# A fitted model's guesses for real and hypothetical materials (not calculations)

ML-r2SCAN meta-GGA gives MoVNaO₆ (P1, #1) a shear modulus G of 35.9 GPa. ML-r2SCAN meta-GGA gives SnRh₂Sb (P2₁/m, #11) a shear modulus G of 64 GPa.